Neural-network predictions for known or invented materials.

When paired V-on-Ru and Ru-on-V antisites in VNiRuIr [Pmmm] (charge: 0) is calculated with ML-DFT-r2SCAN, the energy to exchange two nearby atoms is 0.34 eV.
When paired C-on-S and S-on-C antisites in Cr<sub>6</sub>CS<sub>2</sub> [C2/m] (charge: 0) is calculated with ML-DFT-r2SCAN, the energy to exchange two nearby atoms is 2.06 eV.
We ran ML-DFT-r2SCAN on paired Au-on-Ga and Ga-on-Au antisites in CaAu<sub>2</sub>Ga<sub>2</sub> [I4/mmm] (charge: 0) and found that its energy to exchange two nearby atoms is 0.34 eV.
We ran ML-r2SCAN+rVV10 on paired As-on-Zn and Zn-on-As antisites in SnZnAs [P2<sub>1</sub>3] (charge: 0) and found that its energy to exchange two nearby atoms is 1.48 eV.
When paired Ca-on-Pb and Pb-on-Ca antisites in Pb<sub>2</sub>CaTeO<sub>6</sub> [C2/c] (charge: 0) is calculated with ML-DFT-r2SCAN, the energy to exchange two nearby atoms is 0.35 eV.
When paired Mg-on-V and V-on-Mg antisites in V<sub>3</sub>Mg [Pm-3n] (charge: 0) is calculated with ML-DFT-r2SCAN, the energy to exchange two nearby atoms is 0.59 eV.
When paired Co-on-Sc and Sc-on-Co antisites in ScCo<sub>2</sub> [P6<sub>3</sub>/mmc] (charge: 0) is calculated with ML-DFT-r2SCAN, the energy to exchange two nearby atoms is 1.59 eV.
We ran ML-r2SCAN+rVV10 on paired As-on-La and La-on-As antisites in La<sub>4</sub>As<sub>3</sub> [I-43d] (charge: 0) and found that its energy to exchange two nearby atoms is 5.23 eV.
We ran ML-DFT-r2SCAN on paired K-on-Ga and Ga-on-K antisites in RbKGa<sub>2</sub>O<sub>4</sub> [Pbca] (charge: 0) and found that its energy to exchange two nearby atoms is 3.48 eV.
When paired Ti-on-Te and Te-on-Ti antisites in TiTeWO<sub>6</sub> [P2<sub>1</sub>] (charge: 0) is calculated with ML-DFT-r2SCAN, the energy to exchange two nearby atoms is 2.01 eV.
When Pd and In on each other's sites in NiPd6In [P4/mmm] (charge: 0) is calculated with ML-r2SCAN+rVV10, the energy to exchange two nearby atoms is 0.23 eV.
When paired Ag-on-Na and Na-on-Ag antisites in NaAgO [I4/mmm] (charge: 0) is calculated with ML-r2SCAN+U, the energy to exchange two nearby atoms is 1.66 eV.
We ran ML-DFT-r2SCAN on La and Y on each other's sites in YLa5N6 [C2/m] (charge: 0) and found that its energy to exchange two nearby atoms is -0.14 eV.
When Cd and Cs on each other's sites in Cs2K6Cd3SbAs3P2 [P21/c] (charge: 0) is calculated with ML-r2SCAN+rVV10, the energy to exchange two nearby atoms is 1.68 eV.
When Li and Pd on each other's sites in Li2PdO2 [Immm] (charge: 0) is calculated with ML-DFT-r2SCAN, the energy to exchange two nearby atoms is 1.27 eV.
When paired Lu-on-Ti and Ti-on-Lu antisites in lutetium titanate [Fd-3m] (charge: 0) is calculated with ML-DFT-r2SCAN, the energy to exchange two nearby atoms is 1.72 eV.
We ran ML-DFT-r2SCAN on paired Te-on-Al and Al-on-Te antisites in Ba<sub>2</sub>Al<sub>2</sub>Te<sub>5</sub> [P1] (charge: 0) and found that its energy to exchange two nearby atoms is 2.94 eV.
When paired In-on-Ga and Ga-on-In antisites in GaIn<sub>2</sub>N<sub>3</sub> [Cc] (charge: 0) is calculated with ML-DFT-r2SCAN, the energy to exchange two nearby atoms is -0.12 eV.
When paired Ag-on-Fe and Fe-on-Ag antisites in silver ferrite [Pna2<sub>1</sub>] (charge: 0) is calculated with ML-DFT-r2SCAN, the energy to exchange two nearby atoms is 1.86 eV.
We ran ML-DFT-r2SCAN on Cu and Ga on each other's sites in CuGa3As2Se2 [P-4m2] (charge: 0) and found that its energy to exchange two nearby atoms is 0.61 eV.
We ran ML-DFT-r2SCAN on paired Ca-on-B and B-on-Ca antisites in Ca<sub>7</sub>B<sub>2</sub> [Fmm2] (charge: 0) and found that its energy to exchange two nearby atoms is 2.30 eV.
We ran ML-r2SCAN+rVV10 on paired Se-on-Pb and Pb-on-Se antisites in lead selenide [Pnma] (charge: 0) and found that its energy to exchange two nearby atoms is 3.48 eV.
We ran ML-DFT-r2SCAN on paired Ag-on-Cd and Cd-on-Ag antisites in Ag<sub>2</sub>CdRuSeS<sub>3</sub> [Cm] (charge: 0) and found that its energy to exchange two nearby atoms is 0.04 eV.
We ran ML-DFT-r2SCAN on Nb and Ta on each other's sites in Ag2TaNbO6 [R3] (charge: 0) and found that its energy to exchange two nearby atoms is -0.01 eV.
When paired Sc-on-Mg and Mg-on-Sc antisites in ScMg [Pm-3m] (charge: 0) is calculated with ML-DFT-r2SCAN, the energy to exchange two nearby atoms is 0.81 eV.
We ran ML-r2SCAN+U on paired Zn-on-Mo and Mo-on-Zn antisites in Zn<sub>2</sub>MoO<sub>5</sub> [Ama2] (charge: 0) and found that its energy to exchange two nearby atoms is 3.07 eV.
We ran ML-r2SCAN+U on paired Zn-on-V and V-on-Zn antisites in zinc metavanadate [P-1] (charge: 0) and found that its energy to exchange two nearby atoms is 1.93 eV.
We ran ML-DFT-r2SCAN on paired Ca-on-Se and Se-on-Ca antisites in CaZnSeS [P3m1] (charge: 0) and found that its energy to exchange two nearby atoms is 5.31 eV.
We ran ML-DFT-r2SCAN on paired Zn-on-Sn and Sn-on-Zn antisites in Zn<sub>6</sub>Sn<sub>5</sub> [C2/c] (charge: 0) and found that its energy to exchange two nearby atoms is 0.47 eV.
We ran ML-r2SCAN+rVV10 on As and In on each other's sites in In4AsP3 [Amm2] (charge: 0) and found that its energy to exchange two nearby atoms is 3.15 eV.
When paired B-on-Re and Re-on-B antisites in ReCoB [Pnma] (charge: 0) is calculated with ML-DFT-r2SCAN, the energy to exchange two nearby atoms is 4.06 eV.
We ran ML-DFT-r2SCAN on Te and Zn on each other's sites in BaZnTe2O7 [Ama2] (charge: 0) and found that its energy to exchange two nearby atoms is 3.02 eV.